{"compound": "a-Lu0.95Pb0.05O1.48", "method": "ML-r²SCAN with HSE06's shift", "remark": "a learned potential made the glass; this method failed a lab check", "estimated E_g (Tauc) [eV]": 4.2}
{"compound": "amorphous Si58Hf42 oxynitride with 21% N", "method": "ML-r²SCAN with HSE06's shift", "remark": "a learned potential made the glass; this method failed a lab check", "estimated E_g (Tauc) [eV]": 4.6}
{"compound": "a-Ta0.52La0.26Ti0.22O2.13", "method": "ML-r²SCAN with HSE06's shift", "remark": "a learned potential made the glass; this method failed a lab check", "estimated E_g (Tauc) [eV]": 4.5}
{"compound": "a-Al0.52Hf0.38Si0.1O1.74", "method": "ML-r²SCAN with HSE06's shift", "remark": "a learned potential made the glass; this method failed a lab check", "estimated E_g (Tauc) [eV]": 5.9}
{"compound": "amorphous hafnium aluminum oxynitride (Al/(Hf+Al) = 0.33, N/(N+O) = 0.43)", "method": "ML-r²SCAN with HSE06's shift", "remark": "a learned potential made the glass; this method failed a lab check", "estimated E_g (Tauc) [eV]": 3.6}
{"compound": "a-Ge0.77Si0.17Bi0.06O1.97", "method": "ML-r²SCAN with HSE06's shift", "remark": "a learned potential made the glass; this method failed a lab check", "estimated E_g (Tauc) [eV]": 5.0}
{"compound": "a-Zr0.58W0.42O2.42", "method": "ML-r²SCAN with HSE06's shift", "remark": "a learned potential made the glass; this method failed a lab check", "estimated E_g (Tauc) [eV]": 4.2}
{"compound": "amorphous gallium yttrium magnesium oxynitride (Y/(Ga+Y+Mg) = 0.34, Mg/(Ga+Y+Mg) = 0.15, N/(N+O) = 0.3)", "method": "ML-r²SCAN with HSE06's shift", "remark": "a learned potential made the glass; this method failed a lab check", "estimated E_g (Tauc) [eV]": 3.4}
{"compound": "a-Si0.49Zr0.24Ta0.16Ti0.11O2.08", "method": "ML-r²SCAN with HSE06's shift", "remark": "a learned potential made the glass; this method failed a lab check", "estimated E_g (Tauc) [eV]": 4.7}
{"compound": "a-La0.57Ti0.36Y0.07O1.68", "method": "ML-r²SCAN with HSE06's shift", "remark": "a learned potential made the glass; this method failed a lab check", "estimated E_g (Tauc) [eV]": 4.7}
{"compound": "a-Ca0.73Nb0.27O1.41", "method": "ML-r²SCAN with HSE06's shift", "remark": "a learned potential made the glass; this method failed a lab check", "estimated E_g (Tauc) [eV]": 4.7}
{"compound": "amorphous hafnium aluminum strontium oxynitride (Al/(Hf+Al+Sr) = 0.33, Sr/(Hf+Al+Sr) = 0.11, N/(N+O) = 0.46)", "method": "ML-r²SCAN with HSE06's shift", "remark": "a learned potential made the glass; this method failed a lab check", "estimated E_g (Tauc) [eV]": 3.6}
{"compound": "amorphous Ta82Al18 oxide", "method": "ML-r²SCAN with HSE06's shift", "remark": "a learned potential made the glass; this method failed a lab check", "estimated E_g (Tauc) [eV]": 4.7}
{"compound": "a-La0.61Al0.16Si0.15Hf0.08O1.61", "method": "ML-r²SCAN with HSE06's shift", "remark": "a learned potential made the glass; this method failed a lab check", "estimated E_g (Tauc) [eV]": 5.6}
{"compound": "amorphous Sn46Ta25Ni21W8 oxide", "method": "ML-r²SCAN with HSE06's shift", "remark": "a learned potential made the glass; this method failed a lab check", "estimated E_g (Tauc) [eV]": 3.8}
{"compound": "amorphous Si62Nb23Co11Ti4 oxide", "method": "ML-r²SCAN with HSE06's shift", "remark": "a learned potential made the glass; this method failed a lab check", "estimated E_g (Tauc) [eV]": 4.7}
{"compound": "a-Na0.62Ti0.17Si0.15Hf0.06O1.07", "method": "ML-r²SCAN with HSE06's shift", "remark": "a learned potential made the glass; this method failed a lab check", "estimated E_g (Tauc) [eV]": 4.7}
{"compound": "a-Ta0.63Hf0.29Ti0.08O2.31", "method": "ML-r²SCAN with HSE06's shift", "remark": "a learned potential made the glass; this method failed a lab check", "estimated E_g (Tauc) [eV]": 4.6}
{"compound": "a-As0.48Ge0.32Se0.2", "method": "ML-r²SCAN with HSE06's shift", "remark": "a learned potential made the glass; this method failed a lab check", "estimated E_g (Tauc) [eV]": 0.7}
{"compound": "a-Sn0.64Ga0.2Ta0.16O1.98", "method": "ML-r²SCAN with HSE06's shift", "remark": "a learned potential made the glass; this method failed a lab check", "estimated E_g (Tauc) [eV]": 3.1}
{"compound": "a-Se0.52Si0.28S0.2", "method": "ML-r²SCAN with HSE06's shift", "remark": "a learned potential made the glass; this method failed a lab check", "estimated E_g (Tauc) [eV]": 2.6}
{"compound": "a-As0.48Te0.29Si0.23", "method": "ML-r²SCAN with HSE06's shift", "remark": "a learned potential made the glass; this method failed a lab check", "estimated E_g (Tauc) [eV]": 1.0}
{"compound": "amorphous Ga oxynitride with 88% N", "method": "ML-r²SCAN with HSE06's shift", "remark": "a learned potential made the glass; this method failed a lab check", "estimated E_g (Tauc) [eV]": 2.6}
{"compound": "a-Hf0.41Zr0.38Y0.12Ti0.09O1.94", "method": "ML-r²SCAN with HSE06's shift", "remark": "a learned potential made the glass; this method failed a lab check", "estimated E_g (Tauc) [eV]": 4.6}
{"compound": "a-Hf0.4Ge0.35Al0.14Si0.11O1.93", "method": "ML-r²SCAN with HSE06's shift", "remark": "a learned potential made the glass; this method failed a lab check", "estimated E_g (Tauc) [eV]": 5.3}
{"compound": "amorphous Zr81Si19 oxynitride with 50% N", "method": "ML-r²SCAN with HSE06's shift", "remark": "a learned potential made the glass; this method failed a lab check", "estimated E_g (Tauc) [eV]": 3.2}
{"compound": "a-Si0.81Zr0.11B0.08O1.96", "method": "ML-r²SCAN with HSE06's shift", "remark": "a learned potential made the glass; this method failed a lab check", "estimated E_g (Tauc) [eV]": 6.2}
{"compound": "a-Ti0.47Te0.34Se0.19", "method": "ML-r²SCAN with HSE06's shift", "remark": "a learned potential made the glass; this method failed a lab check", "estimated E_g (Tauc) [eV]": 1.8}
{"compound": "a-Ge0.52Si0.3Al0.18O1.91", "method": "ML-r²SCAN with HSE06's shift", "remark": "a learned potential made the glass; this method failed a lab check", "estimated E_g (Tauc) [eV]": 5.1}
{"compound": "a-Al0.58Ge0.36Si0.06O1.71", "method": "ML-r²SCAN with HSE06's shift", "remark": "a learned potential made the glass; this method failed a lab check", "estimated E_g (Tauc) [eV]": 4.7}
{"compound": "amorphous hafnium silicon oxynitride (Si/(Hf+Si) = 0.09, N/(N+O) = 0.33)", "method": "ML-r²SCAN with HSE06's shift", "remark": "a learned potential made the glass; this method failed a lab check", "estimated E_g (Tauc) [eV]": 3.7}
{"compound": "amorphous Zn52Sn20Ga15W13 oxide", "method": "ML-r²SCAN with HSE06's shift", "remark": "a learned potential made the glass; this method failed a lab check", "estimated E_g (Tauc) [eV]": 3.3}